Machine-learning estimates, not calculations

diamond, single Y atom replacing C immediately neighbouring the C interstitial by ML-estimated HSE06 (remark: shallow levels aren't counted) => transition level above valence band (0/-1) 3.35 eV
rutile SnO2, In substituting for Sn next to an extra, interstitial Li atom by ML-predicted HSE06 (remark: shallow levels aren't counted) => energy of the +1/0 transition above the valence band top 0.19 eV
silicon, Au on the Si site next to a Be interstitial by ML-HSE06 (remark: shallow levels aren't counted) => transition level above valence band (0/-1) 0.78 eV
Hf0.5Zr0.5O2 in hafnia's polar orthorhombic form, with Hf and Zr in alternate (001) planes, nearest-neighbor pair of interstitial beryllium and tungsten at a zirconium site by ML-estimated HSE06 (remark: shallow levels aren't counted) => ε(0/-1) − E_V 4.55 eV
β-Ga2O3, extra O atom between lattice sites and Sr occupying one Ga site on neighbouring sites by surrogate HSE06 (remark: shallow levels aren't counted) => transition level above valence band (+1/0) 0.84 eV
crystalline InGaZnO4, with Ga and Zn ordered in rows, O_Zn-In_i complex by estimated HSE06 (remark: shallow levels aren't counted) => ε(+1/0) above the valence band maximum 2.82 eV
hexagonal La2O3, Ge on La's site next to interstitial Mn by ML-estimated HSE06 (remark: shallow levels aren't counted) => E(+2/0) − E_VBM 3.18 eV
monoclinic ZrO2, N_O-Na_Zr complex by ML-estimated HSE06 (remark: shallow levels aren't counted) => energy of the -1/-2 transition above the valence band top 2.64 eV
wurtzite GaN, La_Ga-Mg_Ga pair by ML-HSE06 (remark: shallow levels aren't counted) => ε(0/-1) − E_V 0.8 eV
rhombohedral LaAlO3, selenium substituting for oxygen paired with silicon in place of one lanthanum atom by ML-estimated HSE06 (remark: shallow levels aren't counted) => location of ε(+1/-1) above the valence band edge 4.63 eV
zinc-blende ZnS, Si on Zn's site next to W on Zn's site by surrogate HSE06 (remark: shallow levels aren't counted) => transition level above valence band (+3/+2) 1.21 eV
alpha-Al2O3 in R-3c, Si in place of one O atom beside Si on the Al site by ML-predicted HSE06 (remark: shallow levels aren't counted) => (+5/+3) level measured from the valence band maximum 1.97 eV
bixbyite Y2O3, substitutional C on the O site as a nearest neighbour of a single Te atom replacing O by ML-predicted HSE06 (remark: shallow levels aren't counted) => location of ε(0/-2) above the valence band edge 4.12 eV
3C-SiC, B-on-Si substitution with Bi on the C sublattice as its nearest neighbour by ML-HSE06 (remark: shallow levels aren't counted) => +1/0 thermodynamic level (from VBM) 0.78 eV
monoclinic HfO2, vacancy left by a missing Hf atom immediately neighbouring a single Cu interstitial by ML-HSE06 (remark: shallow levels aren't counted) => transition level for +1/-1 relative to the VBM 1.42 eV
zircon, ZrSiO4, Sb on Si's site next to interstitial Be by surrogate HSE06 (remark: shallow levels aren't counted) => +3/+1 level relative to the VBM 3.5 eV